Surrogate-model predictions

| formula | theory | remark | result |
|---|---|---|---|
| P-3m1 TiS2(0001) on 6H SiC(0001)B | ML-estimated r2SCAN+rVV10 | - | separation work 1.13 J/m2 |
| Pm-3m PrCd(110) on C2/m Sr2Ru3O10(100) | ML-estimated r2SCAN+rVV10 | - | separation work 3.8 J/m2 |
| R3m Sb2TeSe2(0001) covered by P6_3/mmc Cd(0001) | ML-estimated r2SCAN+rVV10 | this method failed a lab check: work of separation | separation work 0.44 J/m2 |
| P6_3/mmc InGaO3(0001) covered by Pnnm CaBr2(010) | ML-estimated r2SCAN+rVV10 | - | separation work 0.63 J/m2 |
| Pm-3m TaIr3(100) covered by Pbcn FeAl3Si2(001) | ML-estimated r2SCAN+rVV10 | - | separation work 5.53 J/m2 |
| Pm-3m TaIr3(110) on Pm-3m Pd3Sn(111) | ML-estimated r2SCAN+rVV10 | - | separation work 3.7 J/m2 |
| P6_3/mmc Nb2GaC(10-10) covered by P-6m2 NbN(10-10) | ML-estimated r2SCAN+rVV10 | - | separation work 1.91 J/m2 |
| C2/m Al2O3(100) on Pnma SrSnO3(010) | ML-estimated r2SCAN+rVV10 | - | separation work 2.19 J/m2 |
| Ta2O5(111)–Pb(111) interface | ML-estimated r2SCAN+rVV10 | this method failed a lab check: a work of adhesion's change between two substrates | ideal work of separation (W_sep) 0.41 J/m2 |
| Pm-3m KHgF3(100) covered by Fm-3m KCl(100) | ML-estimated r2SCAN+rVV10 | - | separation work 0.9 J/m2 |
| I4/mmm Ba2ZrO4(001) covered by P4/mcc TaTe4(100) | ML-estimated r2SCAN+rVV10 | this method failed a lab check: work of separation | separation work 0.41 J/m2 |
| P2_1/m HfS3(001) covered by I4/mmm Na3PaF8(110) | ML-estimated r2SCAN+rVV10 | - | separation work 0.16 J/m2 |
| P3_112 V6C5(0001) covered by P-3m1 PtSe2(0001) | ML-estimated r2SCAN+rVV10 | - | separation work 1.26 J/m2 |
| C49-structured TiSi2(010)–Hf(0001) interface | ML-estimated r2SCAN+rVV10 | this method has passed no lab check, and failed one on pairs that react | ideal work of separation (W_sep) 3.9 J/m2 |
| Pnma BaI2(001) covered by P6_3/mmc Cd(10-10) | ML-estimated r2SCAN+rVV10 | this method failed a lab check: work of separation | separation work 0.36 J/m2 |
| Fm-3m Pt(100) covered by P6_3/mmc Re(10-11) | ML-estimated r2SCAN+rVV10 | - | separation work 5.6 J/m2 |
| P4/mmm CoPt(101) on I41md TaP(103) | ML-estimated r2SCAN+rVV10 | - | separation work 3.13 J/m2 |
| Fm-3m CaTe(100) covered by P6_3/mmc Ti2AlN(10-10) | ML-estimated r2SCAN+rVV10 | this method failed a lab check: work of separation | separation work 0.6 J/m2 |
| P6_3/mmc Mg(0001) covered by Fd-3m YRh2(100) | ML-estimated r2SCAN+rVV10 | - | separation work 2.48 J/m2 |
| P-31m SrSb2O6(10-11) on P-31m CaSb2O6(10-11) | ML-estimated r2SCAN+rVV10 | - | separation work 2.31 J/m2 |
| B2O3(01−11)–Ti(0001) interface | ML-estimated r2SCAN+rVV10 | this method failed a lab check: a work of adhesion's change between two substrates | ideal work of separation (W_sep) 1.38 J/m2 |
| Pnma Ir2Si(010) on Fd-3m LaPt2(100) | ML-estimated r2SCAN+rVV10 | - | separation work 3.28 J/m2 |
| I4/mmm Hf3Te2(001) covered by Fd-3m Bi2Ir2O7(100) | ML-estimated r2SCAN+rVV10 | - | separation work 0.52 J/m2 |
| P6_3mc GaN(11-20) covered by P6/mmm MgB2(10-10) | ML-estimated r2SCAN+rVV10 | this method failed a lab check: work of separation | separation work 2.51 J/m2 |